Ga5Y3O12 [I2_12_12_1]
functional: ML-DFT (r2SCAN)
electron effective mass including polaronic renormalisation: 0.5 m₀

MgVRuIr [F-43m]
functional: ML-DFT (r2SCAN)
plasmonic quality factor −ε_1/ε_2 at 633 nm: 0.0

Ac6MgS8 [Fm-3m]
functional: ML-r2SCAN+rVV10
imaginary part of the dielectric function at 633 nm: 2

K2CaF2Br2 [I4/mmm]
functional: ML-r2SCAN+rVV10 shifted to the HSE06 gap
ordinary refractive index at 589 nm: 1.6

CaMgPt6 [P-4n2]
functional: ML-DFT (r2SCAN)
reflectance at a wavelength of 650 nm: 62 %

BaSrMnS3 [Pnma]
functional: ML-r2SCAN+rVV10
predicted V(dE_g/dV): 2.5 eV

La2Au6In [C2/m]
functional: ML-DFT (r2SCAN)
solar absorptance at zero transmittance: 37 %

AgBr2SiF8 [P-1]
functional: ML-DFT (r2SCAN)
band gap pressure coefficient: 2 meV/GPa

Cs3U3NpS8 [R-3m]
functional: ML-r2SCAN+rVV10
degree of spin polarization of the current: 100 %

Au(001) on VC(110) (rock salt structure)
functional: ML-r2SCAN+rVV10
remark: this method failed a lab check
Young's contact angle: 10 degrees

RaPo2O5 [C2/c]
functional: ML-r2SCAN+SOC
valence-band spin-splitting constant: 0.000 eV Å

CuSbO3F [P-1]
functional: ML-DFT (r2SCAN)
ratio of bulk to shear moduli (K/G): 2.0